According to ML-r²SCAN+rVV10, non-crystalline Si15.4Pb13Ga11.1O60.5 (remark: a learned potential made the glass) has a Young modulus of 48 GPa.
At the ML-r2SCAN level, amorphous cobalt-tantalum-nickel (70 at.% Co, 16 at.% Ta and 14 at.% Ni) (remark: a learned potential made the glass; the modulus is about 15% above a fully relaxed glass's) shows a Young modulus of 165 GPa.
According to ML-r2SCAN, non-crystalline aluminum-platinum-titanium-nitrogen (55 at.% Al, 27 at.% Pt, 5 at.% Ti and 13 at.% N) (remark: a learned potential made the glass; the modulus is about 15% above a fully relaxed glass's) has a Young modulus of 139 GPa.
At the ML-r²SCAN+rVV10 level, non-crystalline Hf17.5La14.2Zr8.9O29.7N29.7 (remark: a learned potential made the glass) shows a Young modulus of 114 GPa.
According to ML-r²SCAN+rVV10, non-crystalline Hf25.3Zr7Si1O66.7 (remark: a learned potential made the glass) has a Young modulus of 147 GPa.
According to ML-r²SCAN+rVV10, amorphous Sb60Ge7Se33 (remark: a learned potential made the glass) has a Young modulus of 27 GPa.
According to ML-r²SCAN+rVV10, non-crystalline Ta24.7La3.3Ge1.8O70.2 (remark: a learned potential made the glass) has a Young modulus of 87 GPa.
According to ML-r²SCAN+rVV10, non-crystalline Sn14.5Zn11.5Ti11.2O62.8 (remark: a learned potential made the glass) has a Young modulus of 117 GPa.
At the ML-r²SCAN+rVV10 level, non-crystalline In26Zn6.5Ga4.5Sn3.7O59.4 (remark: a learned potential made the glass) shows a Young modulus of 109 GPa.
At the ML-r²SCAN+rVV10 level, non-crystalline La22.8Al17.2O60 (remark: a learned potential made the glass) shows a Young modulus of 89 GPa.
According to ML-r²SCAN+rVV10, non-crystalline germanium-antimony-tellurium-selenium (55 at.% Ge, 7 at.% Sb, 10 at.% Te and 28 at.% Se) (remark: a learned potential made the glass) has a Young modulus of 39 GPa.
According to ML-r²SCAN+rVV10, non-crystalline Nb15.4In12.7Al3.7Si1.7O66.5 (remark: a learned potential made the glass) has a Young modulus of 90 GPa.
At the ML-r2SCAN level, amorphous cobalt-zinc-hafnium (78 at.% Co, 13 at.% Zn and 9 at.% Hf) (remark: a learned potential made the glass; the modulus is about 15% above a fully relaxed glass's) shows a Young modulus of 141 GPa.
At the ML-r²SCAN+rVV10 level, non-crystalline Si27.7Lu7.1B7.1O20.3N37.7 (remark: a learned potential made the glass) shows a Young modulus of 153 GPa.
At the ML-r²SCAN+rVV10 level, non-crystalline Hf30.3Li8.4La3.4O34.2N23.8 (remark: a learned potential made the glass) shows a Young modulus of 135 GPa.
At the ML-r²SCAN+rVV10 level, amorphous In67Sn18Zn12Ga3 oxide (remark: a learned potential made the glass) shows a Young modulus of 111 GPa.